Properties predicted by machine learning for known or invented materials (not first-principles results):

With ML-r²SCAN+rVV10, we obtain for titanium (0001)/Zr-terminated zirconium diboride (0001) (remark: this method failed a lab check) a work of separation of 4.26 J/m2.

With ML-r²SCAN+rVV10, we obtain for sodium (110)/dinickel silicide (100) (remark: this method failed a lab check) a work of separation of 1.50 J/m2.

Calculations on tungsten (110)/lanthanum scandate (100) with ML-r²SCAN+rVV10 (remark: this method failed a lab check) yield a work of separation of 2.02 J/m2.

Calculations on potassium (110)/Ti-terminated lead titanate (100) with ML-r²SCAN+rVV10 (remark: this method failed a lab check) yield a work of separation of 0.96 J/m2.

Calculations on cobalt (0001)/sodium fluoride (110) with ML-r²SCAN+rVV10 (remark: this method failed a lab check) yield a work of separation of 0.61 J/m2.

With ML-r²SCAN+rVV10, we obtain for Al(111) on NbC(110) (rock salt structure) (remark: this method failed a lab check) a work of separation of 3.53 J/m2.

With ML-r²SCAN+rVV10, we obtain for indium (101)/yttrium orthoaluminate (010) (remark: this method failed a lab check) a work of separation of 1.44 J/m2.

Calculations on Cu(111) on TiSi2(001) (C54 structure) with ML-r²SCAN+rVV10 (remark: this method failed a lab check) yield a work of separation of 3.19 J/m2.

Calculations on iridium (111)/dinickel silicide (210) with ML-r²SCAN+rVV10 (remark: this method failed a lab check) yield a work of separation of 4.50 J/m2.

Calculations on ruthenium aluminide (110)/titanium monoboride (101) with ML-r²SCAN+rVV10 (remark: this method failed a lab check) yield a work of separation of 4.26 J/m2.

Calculations on aluminum (111)/Al-terminated Ti<sub>2</sub>AlC (0001) with ML-r²SCAN+rVV10 (remark: this method failed a lab check) yield a work of separation of 2.10 J/m2.

Calculations on Ir(001) on VSi-ended V3Si(001) (A15 structure) with ML-r²SCAN+rVV10 (remark: this method failed a lab check) yield a work of separation of 5.93 J/m2.